Estimates, from a fitted model

Columns: ML-estimated thermal conductivity k [W/(m K)]; ML-estimated energy of formation [eV/atom]
ordered Al<sub>1.25</sub>In<sub>0.75</sub>O<sub>3</sub>: 9 -2.85
Ni3Se4O10Br0.2Cl1.8: 2.6 -1.00
Bi0.92Te0.08: 6.3 -0.02
CuBaOCl2: 1.2 -1.99
Li6Ti2O7: 3.4 -2.73
SrFBaBiS<sub>3</sub>: 0.78 -2.03
La2CdO4: 2.4 -3.02
KLuSe<sub>2</sub>: 3.0 -1.94
YbCu<sub>3</sub>N<sub>3</sub>: 6.4 -0.26
Tl3AgS2: 0.45 -0.30
Cd<sub>0.94</sub>Cu<sub>0.06</sub>Se: 3.1 -0.66
Cs<sub>10</sub>F<sub>19</sub>Ga<sub>3</sub>: 0.79 -3.07
Tb2Ru2O7: 3.9 -2.50
P-1 HgCSN<sub>3</sub>F<sub>3</sub>: 1.0 -0.42
Fm-3m Mn<sub>2</sub>VCu: 17 -0.10
Ti<sub>5</sub>S<sub>2</sub>O<sub>16</sub>: 3.3 -2.63
TeH<sub>4</sub>C<sub>4</sub>: 3.0 0.19
Fm-3m Tm<sub>0.96</sub>Te<sub>0.95</sub>Ni<sub>0.05</sub>: 6.5 -1.49
Eu<sub>2</sub>Si<sub>2</sub>O<sub>7</sub>: 5.0 -3.37
Ca3MoO6: 2.9 -2.94
KBi(CrO<sub>4</sub>)<sub>2</sub>: 1.5 -1.71
EuC: 5.3 -0.28
Li<sub>7</sub>Te<sub>2</sub>: 13 -0.85
NaEu<sub>3</sub>GeCl<sub>3</sub>O<sub>4</sub>: 1.7 -2.74